* VCr$_2$C$_2$ (Cmcm, no. 63): ML-r2SCAN shear modulus G 130 GPa
* InPuO$_4$ (P2/c, no. 13): ML-r2SCAN shear modulus G 58 GPa
* LaPtGa$_6$ (P4/mmm, no. 123): ML-r2SCAN shear modulus G 36 GPa
* ThW15C15 (Immm): ML-PBEsol shear modulus G 223 GPa
* RbCO$_2$F (P2$_1$/c, no. 14): ML-r2SCAN+rVV10 shear modulus G 8 GPa
* ScCu3O3 (P42/mnm): ML-r2SCAN+U shear modulus G 27 GPa
* Ca$_6$Sb$_2$NCl$_3$ (P6$_3$/mmc, no. 194): ML-r2SCAN+rVV10 shear modulus G 26 GPa
* Ta$_{15}$GaC$_{16}$ (C2, no. 5): ML-r2SCAN shear modulus G 214 GPa